Estimates for ideal, clean interfaces

{"compound": "orthorhombic Na₂S₅(001) on top of rhombohedral InF₃(101̄4)", "method": "ML-r²SCAN+rVV10", "work of separation [J/m²]": 1.11}
{"compound": "bcc Na(100) on top of tetragonal CaO₂(001)", "method": "ML-r²SCAN+rVV10", "remark": "this method failed a lab check: work of separation", "work of separation [J/m²]": 0.91}
{"compound": "HfO₂(010) (Pbca) on top of monoclinic BiVO₄(010)", "method": "ML-r²SCAN+rVV10", "work of separation [J/m²]": 2.42}
{"compound": "Fm-3m Co(111) on R-3m PdCoO2(01-15)", "method": "ML-r²SCAN+rVV10", "work of separation [J/m²]": 2.38}
{"compound": "scheelite-type HfGeO₄(001)/Ga(010) interface", "method": "ML-r²SCAN+rVV10", "remark": "this method failed a lab check: a work of adhesion's change between two substrates", "work of separation [J/m²]": 0.71}
{"compound": "Cmcm CrB(010) on P4/mmm TiAl(101)", "method": "ML-r²SCAN+rVV10", "work of separation [J/m²]": 4.8}
{"compound": "orthorhombic Fe₃C(010) on top of rhombohedral Ni₃C(011̄2)", "method": "ML-r²SCAN+rVV10", "work of separation [J/m²]": 5.42}
{"compound": "Pm-3m MgPd(110) on P63/mmc YCuO2(11-20)", "method": "ML-r²SCAN+rVV10", "remark": "this method failed a lab check: work of separation", "work of separation [J/m²]": 1.23}
{"compound": "Fm-3m Pd(110) on I-42d CuGaS2(101)", "method": "ML-r²SCAN+rVV10", "remark": "this method failed a lab check: work of separation", "work of separation [J/m²]": 2.16}
{"compound": "monoclinic TaSb₂(101̄) on top of orthorhombic CrB(021)", "method": "ML-r²SCAN+rVV10", "work of separation [J/m²]": 2.83}
{"compound": "hexagonal Pr(0001) on top of orthorhombic ScAlO₃(110)", "method": "ML-r²SCAN+rVV10", "remark": "this method failed a lab check: work of separation", "work of separation [J/m²]": 1.68}
{"compound": "Im-3m W(100) on R-3m NaHF2(01-12)", "method": "ML-r²SCAN+rVV10", "remark": "this method failed a lab check: work of separation", "work of separation [J/m²]": 0.79}
{"compound": "hexagonal La(0001) on top of trigonal SrGeTeO₆(0001)", "method": "ML-r²SCAN+rVV10", "remark": "this method failed a lab check: work of separation", "work of separation [J/m²]": 1.36}
{"compound": "B2 HoRh(100) on top of orthorhombic YGe₃(001)", "method": "ML-r²SCAN+rVV10", "work of separation [J/m²]": 3.6}
{"compound": "P63/mmc Na3As(0001) on Immm RbO(001)", "method": "ML-r²SCAN+rVV10", "work of separation [J/m²]": 0.22}
{"compound": "hexagonal MgB₂(101̄1) on top of hexagonal Cr₂AlC(0001)", "method": "ML-r²SCAN+rVV10", "work of separation [J/m²]": 4.26}
{"compound": "tetragonal Zr₃GeO₈(001) on top of SiO₂(001) (P4₁2₁2)", "method": "ML-r²SCAN+rVV10", "work of separation [J/m²]": 2.87}
{"compound": "hcp Os(0001) on top of B2 TbMg(100)", "method": "ML-r²SCAN+rVV10", "work of separation [J/m²]": 3.68}
{"compound": "orthorhombic Mo₂C(101) on top of cubic AuZn(110)", "method": "ML-r²SCAN+rVV10", "work of separation [J/m²]": 3.01}
{"compound": "O-ended delafossite-type PtCoO₂(0001)/Al₃Sc(111) interface", "method": "ML-r²SCAN+rVV10", "remark": "this method has passed no lab check, and failed one on pairs that react", "work of separation [J/m²]": 4.34}
{"compound": "In₂O₃(0001) (corundum type)/Tl(0001) interface", "method": "ML-r²SCAN+rVV10", "remark": "this method failed a lab check: a work of adhesion's change between two substrates", "work of separation [J/m²]": 1.08}
{"compound": "Ca-ended orthorhombic perovskite-type CaTiO₃(010)/Pd(001) interface", "method": "ML-r²SCAN+rVV10", "remark": "this method failed a lab check: a work of adhesion's change between two substrates", "work of separation [J/m²]": 1.39}
{"compound": "hexagonal Pt₂Si₃(0001) on top of trigonal Hf₂N₂S(0001)", "method": "ML-r²SCAN+rVV10", "remark": "this method failed a lab check: work of separation", "work of separation [J/m²]": 1.31}
{"compound": "orthorhombic ScGe₂(021) on top of tetragonal TiAl(101)", "method": "ML-r²SCAN+rVV10", "work of separation [J/m²]": 2.85}